Compound  Theory  Remark  n-type Schottky barrier height [eV]
Sb(01-12)/1L-PdS2  ML-r2SCAN+rVV10 with HSE06 band edges  this method failed a lab check  0.48
monolayer MoSe2 on TaN(100)  ML-r2SCAN+rVV10 with HSE06 band edges  this method failed a lab check  0.46
VS2/1L-SnS2  ML-r2SCAN+rVV10 with HSE06 band edges  this method failed a lab check  0.61
monolayer PtSe2 on VN(100)  ML-r2SCAN+rVV10 with HSE06 band edges  this method failed a lab check  0.52
In(001)/1L-HfS2  ML-r2SCAN+rVV10 with HSE06 band edges  this method failed a lab check  0.27
Al(110)/1L-MoTe2  ML-r2SCAN+rVV10 with HSE06 band edges  this method failed a lab check  0.45
monolayer MoSe2 on Pt(111)  ML-r2SCAN+rVV10 with HSE06 band edges  this method failed a lab check  1.02
Y(0001)/1L-PdSe2  ML-r2SCAN+rVV10 with HSE06 band edges  this method failed a lab check  1.12
Ga(010)/1L-BiOI  ML-r2SCAN+rVV10 with HSE06 band edges  this method failed a lab check  -0.36
1T-TaS2/1L-GeS  ML-r2SCAN+rVV10 with HSE06 band edges  this method failed a lab check  1.94
TaS2/1L-phosphorene  ML-r2SCAN+rVV10 with HSE06 band edges  this method failed a lab check  1.36
As(01-12)/1L-GaTe  ML-r2SCAN+rVV10 with HSE06 band edges  this method failed a lab check  0.82